Estimated by a model fitted to DFT

Compound, Theory, Remark, Work of separation W_sep [J/m2]
PdSi (011)/TbTe (100) junction, ML-r²SCAN+rVV10, -, 1.45
P-3m1 TiSe2(0001) on Pnma ZrGe(010), ML-r²SCAN+rVV10, -, 1.25
NbRu (110)/MoP (10-10) junction, ML-r²SCAN+rVV10, -, 4.22
MnIr (110)/Ga (001) junction, ML-r²SCAN+rVV10, -, 3.53
ZrRu (111)/LaCd (100) junction, ML-r²SCAN+rVV10, -, 3.65
LiPb (01-12)/CuAlSe2 (101) junction, ML-r²SCAN+rVV10, this method failed a lab check: work of separation, 0.59
Ru (0001)/Pd2Si (10−11) (Fe2P type) stack, ML-r²SCAN+rVV10, "this method has passed no lab check, and failed one on pairs that react", 3.61
Cu (001)/Ti2N (101) (anti-rutile type) stack, ML-r²SCAN+rVV10, "this method has passed no lab check, and failed one on pairs that react", 2.82
PdCoO2 (01-15)/Ba2PCl (0001) junction, ML-r²SCAN+rVV10, this method failed a lab check: work of separation, 0.75
ZrRu (100)/Ag2F (10-10) junction, ML-r²SCAN+rVV10, -, 3.81
Pnnm OsAs2(101) on P-4m2 AlInAs2(100) [zincblende (110)], ML-r²SCAN+rVV10, -, 1.58
InF3 (0001)/ZnTiO3 (0001) junction, ML-r²SCAN+rVV10, -, 1.2
body-centered cubic W (110)/CuAl2 (211) junction, ML-r²SCAN+rVV10, -, 4.03
Mo (111)/Li2S (111) junction, ML-r²SCAN+rVV10, this method failed a lab check: work of separation, 1.22
CuPd (110)/ReO3 (110) (rhenium trioxide type) stack, ML-r²SCAN+rVV10, "this method has passed no lab check, and failed one on pairs that react", 0.91
Pd16S7 (110)/CoPt (100) junction, ML-r²SCAN+rVV10, -, 3.31
P63/mmc Be(10-10) on Cmc21 Al4CO4(010), ML-r²SCAN+rVV10, this method failed a lab check: work of separation, 1.19
Ni3Si (110)/V3Sn (100) junction, ML-r²SCAN+rVV10, -, 4.76
TlInS2 (0001)/cubic ZnS (111)A junction, ML-r²SCAN+rVV10, -, 0.29
YGe (111)/Bi2Te2Se (0001) junction, ML-r²SCAN+rVV10, this method failed a lab check: work of separation, 0.64
PbS (110)/InGaAs2 (100) [zincblende (110)] junction, ML-r²SCAN+rVV10, -, 0.96
Nb5Si3 (110)/Na (110) junction, ML-r²SCAN+rVV10, -, 1.37
R-3m Bi(01-12) on I4/mmm In(101), ML-r²SCAN+rVV10, -, 0.78
LaB6 (111)/NbIr (100) junction, ML-r²SCAN+rVV10, -, 3.15
PdSb2 (100)/LiO (10-12) junction, ML-r²SCAN+rVV10, this method failed a lab check: work of separation, 1.07
ThRh3 (100)/CuAl2 (110) junction, ML-r²SCAN+rVV10, -, 5.9
Bi (0001)/NbSi2 (0001) (C40 type) stack, ML-r²SCAN+rVV10, "this method has passed no lab check, and failed one on pairs that react", 1.29
LiOH (001)/K2HgO2 (001) junction, ML-r²SCAN+rVV10, -, 0.42
Fe (110)/RuGa2 (001) junction, ML-r²SCAN+rVV10, this method failed a lab check: work of separation, 4.17
Nb3Te (100)/Al (111) junction, ML-r²SCAN+rVV10, -, 2.98
SrCN2 (11-20)/WS2 (0001) junction, ML-r²SCAN+rVV10, -, 0.4
Fm-3m Pb(100) on P63/m Ti3Se4(11-20), ML-r²SCAN+rVV10, -, 0.5